Machine-learning estimates for possibly hypothetical materials (not simulated directly)

At the ML-r2SCAN meta-GGA level, TaC on diamond(001) shows an interfacial energy γ of 4.77 J/m2. At the ML-r2SCAN meta-GGA level, the YGa/O-terminated diamond (110) metal-semiconductor junction shows an interfacial energy γ of -3.68 J/m2.